Calculated results with some random noise added

| Formula | Space group | System | Method | Remark | Result |
|---|---|---|---|---|---|
| monoclinic zirconium oxide | #14 | diffusion of interstitial Ga, q=+1 | approximate DFT (r2SCAN) | - | barrier to migration in the [1 0 1] direction 2.63 eV |
| monoclinic hafnium dioxide | - | Ta_Hf-C_O pair | approximate hybrid DFT (HSE06) | the host may rearrange around C_O–Ta_Hf(+5); C_O–Ta_Hf(+5) may not be converged | trap level Et − Ev (5+/4+) 2.39 eV |
| alpha-aluminium oxide | - | Hf_Al-C_O pair | approximate hybrid DFT (HSE06) | - | complex binding energy ((C_O-Hf_Al)²⁺ from C_O⁺ + Hf_Al⁺, positive means attraction) -0.01 eV |
| SiC | P63mc | N migration by the vacancy mechanism, 4H, on Si's site, paired with a vacancy of Si, charge +1 | approximate hybrid DFT (HSE06) | In r2SCAN a form with the empty site further from the guest, or the host further rearranged, lies up to 0.9 eV below the lowest compact form; In r2SCAN the search met a form with two or more host atoms on other elements' sites, 7.3 eV under the path's top; The program warned of excitonic_instability at the lowest form or on the highest hop, so an electronic state may not be the lowest; At the highest saddle the closed shell isn't the lowest electronic state | migration energy for two-dimensional diffusion in the (0 0 1) plane 7.9 eV |
| quartz-type germanium oxide | - | F_O-F_O pair | approximate hybrid DFT (HSE06) | - | complex binding energy (Fermi level at the host's own trapped hole's level, positive means attraction) -0.85 eV |
| bixbyite indium sesquioxide | #206 | Zn_In-Mg_In pair | approximate hybrid DFT (HSE06) | the host may rearrange around Mg_In–Zn_In(+1); the host may rearrange around Zn_In(+1) | complex binding energy ((Mg_In-Zn_In)⁺ from Mg_In⁰ + Zn_In⁺, positive means attraction) 1.79 eV |
| β-silicon nitride | - | Hᵢ-O_N pair | approximate hybrid DFT (HSE06) | - | complex binding energy ((O_N-Hᵢ)²⁺ from O_N⁺ + Hᵢ⁺, positive means attraction) -0.6 eV |
| GaAs (gallium(III) arsenide) | - | V_As-In_Ga pair | approximate hybrid DFT (HSE06) | - | trap depth Ec − Et (+/−) 0.1 eV |
| GaN (gallium(III) nitride) | - | Sc_Ga-Be_Ga pair | approximate hybrid DFT (HSE06) | - | complex binding energy ((Be_Ga-Sc_Ga)⁻ from Be_Ga⁻ + Sc_Ga⁰, positive means attraction) 0.7 eV |
| h-boron nitride | #194 | Si_B-N_B pair | approximate hybrid DFT (HSE06) | the host may rearrange around N_B–Si_B(-1); the host may rearrange around N_B(-1) | complex binding energy (Fermi energy at the conduction band edge, positive means attraction) 1.21 eV |
| rhombohedral yttrium oxyfluoride | #166 | diffusion of interstitial Pd, q=0 | approximate DFT (r2SCAN) | - | migration energy for two-dimensional diffusion in the (0 0 1) plane 1.59 eV |
| 2H-MoS2 | P63/mmc | P on S's site next to Ta on Mo's site | approximate hybrid DFT (HSE06) | - | complex binding energy (Fermi energy at the conduction band edge, positive means attraction) -0.95 eV |
| alpha-quartz silicon dioxide | #154 | Liᵢ-C_Si pair | approximate hybrid DFT (HSE06) | C_Si–Li_i can rearrange into a lower defect | complex binding energy ((C_Si-Liᵢ)⁺ from C_Si⁰ + Liᵢ⁺, positive means attraction) -0.08 eV |
| AlN (aluminum nitride) | - | Ti_Al-O_N pair | approximate hybrid DFT (HSE06) | - | complex binding energy ((O_N-Ti_Al)⁺ from O_N⁺ + Ti_Al⁰, positive means attraction) 0.31 eV |
| ZnO (zinc(II) oxide) | - | V_Zn-Cl_O pair | approximate hybrid DFT (HSE06) | - | complex binding energy ((Cl_O-V_Zn)⁻ from Cl_O⁺ + V_Zn²⁻, positive means attraction) 1.59 eV |
| HfZrO4 | Pc | W on Hf's site next to interstitial H, an ordered alloy | approximate hybrid DFT (HSE06) | some electrons of W_Hf–H_i(-3) may be the host's own; some electrons of W_Hf–H_i(-5) may be the host's own; W_Hf–H_i(-5) may not be converged; the host may rearrange around W_Hf–H_i(-5) | trap level Et − Ev (3−/5−) 5.3 eV |